Machine-learning estimates, not calculations

Calculations on a Pd2B(101)/TaN(10-10) (P-6m2) stack with ML-r2SCAN+rVV10 yield a work of separation of 1.54 J m-2. With ML-r2SCAN+rVV10, we obtain for a Ta2AlC(0001)/cubic TaN(100) stack a work of separation of 4.09 J m-2. Calculations on a BaSnF6(01-12)/YTaO4(001) stack with ML-r2SCAN+rVV10 yield a work of separation of 0.92 J m-2. Calculations on P63/mmc GaS(0001) on P63mc AlN(0001)B with ML-r2SCAN+rVV10 yield a work of separation of 0.68 J m-2. With ML-r2SCAN+rVV10, we obtain for a Fe(100)/Sb2S3(100) stack (remark: this method failed a lab check: work of separation) a work of separation of 1.99 J m-2. Calculations on a NbRuSb(110)/tetragonal HfO2(100) stack with ML-r2SCAN+rVV10 yield a work of separation of 1.94 J m-2. With ML-r2SCAN+rVV10, we obtain for Fd-3m LuIr2(111) on Pm-3m SrMnO3(111) (remark: this method failed a lab check: work of separation) a work of separation of 3.98 J m-2. Calculations on a Nb(110)/LaCu2(10-11) stack with ML-r2SCAN+rVV10 yield a work of separation of 2.74 J m-2. Calculations on Al(111) on ZrO2(111) (baddeleyite structure) with ML-r2SCAN+rVV10 (remark: this method failed a lab check: a work of adhesion's change between two substrates) yield a work of separation of 1.15 J m-2. Calculations on a RuB2(110)/RuAs2(001) stack with ML-r2SCAN+rVV10 (remark: this method failed a lab check: work of separation) yield a work of separation of 2.97 J m-2. With ML-r2SCAN+rVV10, we obtain for an YPt3(100)/ZnIn2Se4(100) stack (remark: this method failed a lab check: work of separation) a work of separation of 2.04 J m-2. With ML-r2SCAN+rVV10, we obtain for a TiSi2(010) (Cmcm)/SrSnO3(010) stack (remark: this method failed a lab check: work of separation) a work of separation of 2.57 J m-2. Calculations on Pm-3m PrMg(100) on Pm-3m CoGa(110) with ML-r2SCAN+rVV10 yield a work of separation of 2.72 J m-2. With ML-r2SCAN+rVV10, we obtain for a Cu(111)/ScS(100) stack a work of separation of 1.62 J m-2. With ML-r2SCAN+rVV10, we obtain for a RhSi(110)/CaAg(001) stack a work of separation of 2.14 J m-2. With ML-r2SCAN+rVV10, we obtain for I41/amd ScPO4(110) on P42/mnm CoF2(101) a work of separation of 1.08 J m-2. Calculations on P21/m Nb2Se3(10-1) on Ibam Ba2ZnAs2(010) with ML-r2SCAN+rVV10 (remark: this method failed a lab check: work of separation) yield a work of separation of 0.66 J m-2. With ML-r2SCAN+rVV10, we obtain for RuAl(110) on SiO2(101) (α-cristobalite structure) (remark: this method failed a lab check: a work of adhesion's change between two substrates) a work of separation of 0.38 J m-2. Calculations on V(110)/WO3(−101) (monoclinic tungsten trioxide structure) with ML-r2SCAN+rVV10 (remark: this method failed a lab check: a work of adhesion's change between two substrates) yield a work of separation of 2.25 J m-2. Calculations on Cmc21 Bi2GeO5(100) on Fd-3m La2Sn2O7(100) with ML-r2SCAN+rVV10 yield a work of separation of 1.87 J m-2. With ML-r2SCAN+rVV10, we obtain for an YPt2(111)/AlTi4N3(0001) stack a work of separation of 4.78 J m-2. With ML-r2SCAN+rVV10, we obtain for Pm-3m KTaO3(110) on Fd-3m C(110) a work of separation of 1.32 J m-2. Calculations on a Pt(100)/LaRh(001) stack with ML-r2SCAN+rVV10 yield a work of separation of 4.05 J m-2. Calculations on a ScVO4(101)/BAsO4(100) stack with ML-r2SCAN+rVV10 yield a work of separation of 0.5 J m-2.